Estimates, from a fitted model

Columns: ML-estimated ε_0; ML-estimated thermal conductivity [W m⁻¹ K⁻¹]; ML-estimated volume per atom [Å³]; ML-estimated Young's modulus [GPa]
Ca5Ta2Nb2O15: 34, 1.5, 12.6, 190
PtCr2S4 (Fd-3m): 16, 3.5, 17.0, 110
SrP2K3.2Rb0.8O6: 8, 1.1, 17.7, 49
Sn0.06Pb0.94F2: 37, 0.9, 17.1, 54
Ba2Ca3Tl0.4Cu4.6O11: 17, 2.2, 13.3, 140
Ho2MnZnO6 (P2_1/c): 19, 2.2, 11.1, 190
CHo2O4S: 14, 2.1, 13.6, 120
Ba4Y6O13: 24, 1.9, 16.7, 150
Rb0.02Li2.98SbB0.059O4.089: 10, 3.2, 9.6, 130
BaMn3CuO6: 16, 2.1, 11.9, 140
H0.46P0.1V0.9O2: 12, 3.2, 9.9, 140
Sr7Sm3Nb3Ga2O22: 27, 1.8, 13.5, 170
molybdenum(IV) bromide: 6.3, 1.8, 29, 22
CaHoO3: 19, 3.5, 14.1, 150
Sn0.1Ne0.9: 4.5, 2.3, 18.7, 8
ErSbW2O9 (Pnma): 19, 1.6, 13.6, 100
Tb2PO6 (P2_12_12_1): 12, 3.4, 12.1, 170
double perovskite barium gadolinium tantalum oxide (I4/m): 38, 2.7, 15.3, 170
Ge2F2O: 13, 1.4, 17.0, 33
DyPdAuF8: 5.4, 1.2, 14.9, 42
Cs2Co3H8Se4O16: 6.9, 1.3, 13.3, 40
Cr0.298Fe2.682O4: 21, 6.4, 10.3, 180
BaCr3Co6S19: 13, 3.1, 17.6, 90
Ca4TbAl3O10: 12, 2.0, 13.0, 150